compound & functional & remark & electron barrier [eV] \\
\hline
Fm-3m Pt(110) on Fm-3m Ba2MgWO6(110) & ML-r2SCAN+rVV10 with HSE06 band edges & this method failed a lab check & 1.45 \\
Fm-3m TaC(100) on P-3m1 BaMg2As2(10-11), fit 2 & ML-r2SCAN+rVV10 with HSE06 band edges & this method failed a lab check & 0.57 \\
orthorhombic ruthenium diboride (110) on a hexagonal BaAgP (11-20) substrate, fit 4 & ML-r2SCAN+rVV10 with HSE06 band edges & this method failed a lab check & 0.23 \\
cubic YMg (100) on an orthorhombic magnesium silicon nitride (100) substrate & ML-r2SCAN+rVV10 with HSE06 band edges & this method failed a lab check & 2.62 \\
L12 VIr3 (110) on a cubic iron monosilicide (110) substrate & ML-r2SCAN+rVV10 with HSE06 band edges & this method failed a lab check & 0.83 \\
tetragonal tin (100) on a cubic rubidium hexachloroplatinate (111) substrate & ML-r2SCAN+rVV10 with HSE06 band edges & this method failed a lab check & 0.61 \\
β′-TaRu (101) on a monoclinic aluminum niobate (110) substrate & ML-r2SCAN+rVV10 with HSE06 band edges & this method failed a lab check & 0.77 \\
cubic LaMg2 (100) on an orthorhombic Ba2ZnBi2 (010) substrate & ML-r2SCAN+rVV10 with HSE06 band edges & this method failed a lab check & 0.06 \\